{"compound": "single-layer MoTe2 contacted by CoSi2(111)", "method": "ML-r²SCAN+rVV10 with HSE06 band edges", "remark": "this method failed a lab check", "φ_Bn [eV]": 1.08}
{"compound": "Na2Si2O5", "space_group": "P21/c", "system": "(100) surface", "method": "ML-r²SCAN", "γ_surf [J m⁻²]": 0.48}
{"compound": "HfRuGa(30-32) surface", "space_group": "P-62m, hexagonal", "method": "ML-r²SCAN", "γ_surf [J m⁻²]": 2.15}
{"compound": "Zr2Pt2GaSb", "space_group": "I-42d", "system": "C on Sb's site", "method": "ML-r²SCAN with HSE06 band edges", "remark": "further charges may be stable", "(0/−1) charge transition level above the VBM [eV]": 0.29}
{"compound": "Be4MoSe5S3", "space_group": "Pn-3m, cubic", "system": "temperature: 300", "method": "ML-r²SCAN+rVV10", "isotropic average of the lattice thermal conductivity tensor at 300 K without isotopic disorder (phonon Boltzmann equation, r2SCAN meta-GGA) [W/(m K)]": 11.1}
{"compound": "Sn2Bi2Te5 (2L)", "method": "ML-r²SCAN+rVV10", "remark": "this method failed a lab check", "work of separation [J m⁻²]": 0.319}
{"compound": "NdCrAgAs3", "space_group": "Cc", "system": "As and Ag on each other's sites, charge: 0", "method": "ML-r²SCAN+rVV10", "ΔE for site exchange of a nearby atom pair [eV]": 1.43}
{"compound": "Sr8Ca7PdO16(013) surface", "space_group": "Cmcm, orthorhombic", "system": "from the bulk band edges", "method": "ML-HSE06", "ionisation energy [eV]": 3.95}
{"compound": "CoIn2GeO6", "space_group": "R3, rhombohedral", "method": "ML-r²SCAN+U", "bulk elastic modulus [GPa]": 184}
{"compound": "single-layer WSi2N4 contacted by Ru(0001)", "method": "ML-r²SCAN+rVV10 with HSE06 band edges", "remark": "this method failed a lab check", "φ_Bn [eV]": 0.99}
{"compound": "Tl2ZnI4", "space_group": "P21, monoclinic", "method": "ML-r²SCAN+rVV10", "remark": "without LO-TO splitting", "highest Γ-point phonon frequency [cm^-1]": 189}
{"compound": "Pt3Tl gate electrode on ZrO2", "method": "ML-r²SCAN", "remark": "a learned potential made the glass; this method failed a lab check", "effective work function (EWF) [eV]": 4.68}
{"compound": "NaAgSc2O4", "space_group": "P2/m, monoclinic", "system": "interstitial Ag diffusion, ion charge: 2, path: the easiest", "method": "ML-r²SCAN on a learned potential's paths", "diffusion barrier [eV]": 0.15}
{"compound": "ZrAl3CuGe4O15", "space_group": "P42/mnm, tetragonal", "method": "ML-r²SCAN", "ΔE_f [eV per atom]": -2.37}
{"compound": "BaSn on amorphous Al2O3", "method": "ML-r²SCAN", "remark": "a learned potential made the glass", "work of separation with slabs frozen at the interface geometry [J m⁻²]": 1.56}
{"compound": "C6H12AgN3", "space_group": "P2/c, monoclinic", "method": "ML-r²SCAN+rVV10", "hole mass [mₑ]": 2.31}